Estimates, from a fitted model

ML-estimated thermal conductivity λ [W/(m K)]
ordered MnTe0.75Se0.25: 2.03
LiY0.61Lu0.39F4: 4.27
Mn4B3RuO10: 3.64
SrLu2Ge2Se8: 0.79
BaPdSe2: 1.30
Zr1.12Ir0.9506Cu0.0294Sb0.9: 7.2
KYbV4O12: 2.42
trigonal AgZrSb2 (space group P-3m1, No. 164): 15.3